Estimates for ideal, clean interfaces

{"compound": "tetragonal Cu₂S(101) covered by orthorhombic SrZrO₃(010)", "method": "estimated r2SCAN+rVV10", "ideal work of separation (W_sep) [J/m²]": 0.91}
{"compound": "I41/amd YPO4(110) on R-3m Ba3As2O8(0001)", "method": "estimated r2SCAN+rVV10", "ideal work of separation (W_sep) [J/m²]": 0.71}
{"compound": "Sr(001) on MgWO₄(010)", "method": "estimated r2SCAN+rVV10", "remark": "this method failed a lab check: a work of adhesion's change between two substrates", "separation work [J/m²]": 0.88}
{"compound": "tetragonal ScVO₄(100) covered by hexagonal CdS(101̄0)", "method": "estimated r2SCAN+rVV10", "ideal work of separation (W_sep) [J/m²]": 0.35}
{"compound": "hexagonal TaB₂(0001) covered by cubic HoTe(100)", "method": "estimated r2SCAN+rVV10", "ideal work of separation (W_sep) [J/m²]": 2.3}
{"compound": "hexagonal InN(101̄0) covered by tetragonal Bi₂O₂Te(112)", "method": "estimated r2SCAN+rVV10", "ideal work of separation (W_sep) [J/m²]": 1.48}
{"compound": "Fm-3m CdO(100) on Pnnm FeP2(101)", "method": "estimated r2SCAN+rVV10", "ideal work of separation (W_sep) [J/m²]": 1.67}
{"compound": "rhombohedral LiRhO₂(0001) covered by cubic TaN(100)", "method": "estimated r2SCAN+rVV10", "remark": "this method failed a lab check: work of separation", "ideal work of separation (W_sep) [J/m²]": 0.88}